Machine-learning estimates, not calculations

Y3Ge5 (001) grown on Ti8C5 (01-12) was studied in surrogate r2SCAN+rVV10, where its ideal work of separation (W_sep) equals 2.36 J/m².
Within surrogate r2SCAN+rVV10, InSe (0001) (P6_3/mmc) grown on Cu2S (102) is found to have an ideal work of separation (W_sep) of 0.44 J/m².
Sn (101) grown on ThSe2 (101) was studied in surrogate r2SCAN+rVV10 (remark: this method failed a lab check: work of separation), where its ideal work of separation (W_sep) equals 0.41 J/m².
Within surrogate r2SCAN+rVV10, NdGa2 (0001) grown on V6Si5 (110) is found to have an ideal work of separation (W_sep) of 3.07 J/m².
Na2HgO2 (001) grown on MgTe2 (100) was studied in surrogate r2SCAN+rVV10, where its ideal work of separation (W_sep) equals 0.23 J/m².
TbHg (111) grown on Cu3Au (100) was studied in surrogate r2SCAN+rVV10, where its ideal work of separation (W_sep) equals 2.65 J/m².
Within surrogate r2SCAN+rVV10, Ba (110)/SrHfO3 (001) (orthorhombic perovskite type) (remark: this method failed a lab check: a work of adhesion's change between two substrates) is found to have a separation work of 0.9 J/m².
Ga2Se3 (010) grown on BP (110) was studied in surrogate r2SCAN+rVV10, where its ideal work of separation (W_sep) equals 0.89 J/m².
CdP2 (100) grown on AlN (11-20) was studied in surrogate r2SCAN+rVV10, where its ideal work of separation (W_sep) equals 1 J/m².
Within surrogate r2SCAN+rVV10, Zr (0001) grown on LaLuO3 (100) (remark: this method failed a lab check: work of separation) is found to have an ideal work of separation (W_sep) of 2.18 J/m².
Al (110) grown on CuInS2 (110) was studied in surrogate r2SCAN+rVV10 (remark: this method failed a lab check: work of separation), where its ideal work of separation (W_sep) equals 1.22 J/m².
Within surrogate r2SCAN+rVV10, InP (100) grown on BaB2Se6 (001) is found to have an ideal work of separation (W_sep) of 0.29 J/m².
Within surrogate r2SCAN+rVV10, In (101) grown on TaVO5 (010) (remark: this method failed a lab check: work of separation) is found to have an ideal work of separation (W_sep) of 0.63 J/m².
ZrRh3 (110) grown on PtCoO2 (0001) was studied in surrogate r2SCAN+rVV10, where its ideal work of separation (W_sep) equals 5.34 J/m².
I4/mmm TiH2(112) on P4/nmm NdOCl(001) was studied in surrogate r2SCAN+rVV10 (remark: this method failed a lab check: work of separation), where its ideal work of separation (W_sep) equals 0.46 J/m².
Within surrogate r2SCAN+rVV10, CuAu (101) grown on cubic CuI (100) (remark: this method failed a lab check: work of separation) is found to have an ideal work of separation (W_sep) of 0.82 J/m².
Within surrogate r2SCAN+rVV10, RuAl(110) on Nb2O5(110) (B-type pentoxide structure) (remark: this method failed a lab check: a work of adhesion's change between two substrates) is found to have a separation work of 1.33 J/m².
Pm-3m KZnF3(100) on Fd-3m Si(111) was studied in surrogate r2SCAN+rVV10, where its ideal work of separation (W_sep) equals 1.09 J/m².
Within surrogate r2SCAN+rVV10, Pm-3m HoHg(111) on Cmcm ZrSi(010) is found to have an ideal work of separation (W_sep) of 2.34 J/m².
Within surrogate r2SCAN+rVV10, RuAl (110) grown on Nb2Se (001) is found to have an ideal work of separation (W_sep) of 2.14 J/m².
Pt2Si (100) grown on VB (010) was studied in surrogate r2SCAN+rVV10, where its ideal work of separation (W_sep) equals 4.17 J/m².
Within surrogate r2SCAN+rVV10, YSe (100) grown on AuSn4 (010) is found to have an ideal work of separation (W_sep) of 1.24 J/m².
AgScSe2 (10-10) grown on CaF2 (111) was studied in surrogate r2SCAN+rVV10, where its ideal work of separation (W_sep) equals 0.7 J/m².
ZrSi2 (010) grown on Cu2ZnSnS4 (001) was studied in surrogate r2SCAN+rVV10 (remark: this method failed a lab check: work of separation), where its ideal work of separation (W_sep) equals 2.53 J/m².